Estimated by a model fitted to DFT

TaN (100) [Fm3̄m]/NiSi (001) [Pnma] stack
functional: ML-r²SCAN+rVV10
work of separation: 2.34 J/m²

Pm-3m ScPt3(100) on P-43m Cu3NbSe4(100)
functional: ML-r²SCAN+rVV10
remark: this method failed a lab check: work of separation
work of separation: 1.66 J/m²

Al (111)/TiSi₂ (001) (C54 type)
functional: ML-r²SCAN+rVV10
remark: this method has passed no lab check, and failed one on pairs that react
work of separation: 2.4 J/m²

Cu₃Au (111)/MnP-structured PdSi (011)
functional: ML-r²SCAN+rVV10
remark: this method has passed no lab check, and failed one on pairs that react
work of separation: 2.66 J/m²

InAs (110) [F4̄3m]/InP (100) [F4̄3m] stack
functional: ML-r²SCAN+rVV10
work of separation: 0.88 J/m²

ZrMo₂ (111) [Fd3̄m]/LaMg₃ (111) [Fm3̄m] stack
functional: ML-r²SCAN+rVV10
work of separation: 3.59 J/m²

Ni (100) [Fm3̄m]/PtP₂ (110) [Pa3̄] stack
functional: ML-r²SCAN+rVV10
remark: this method failed a lab check: work of separation
work of separation: 3.8 J/m²

Ag (001)/Sr-ended orthorhombic perovskite-structured SrSnO₃ (010)
functional: ML-r²SCAN+rVV10
remark: this method failed a lab check: a work of adhesion's change between two substrates
work of separation: 0.84 J/m²

Ir (110) [Fm3̄m]/FePt (101) [P4/mmm] stack
functional: ML-r²SCAN+rVV10
work of separation: 4.12 J/m²

RuB₂ (001) [Pmmn]/TaIr₃ (111) [Pm3̄m] stack
functional: ML-r²SCAN+rVV10
work of separation: 4.43 J/m²

CuGaTe₂ (110) [I4̄2d]/CdSnP₂ (110) [I4̄2d] stack
functional: ML-r²SCAN+rVV10
work of separation: 1.32 J/m²

AuZn (110) [Pm3̄m]/YGe (001) [Cmcm] stack
functional: ML-r²SCAN+rVV10
work of separation: 2.06 J/m²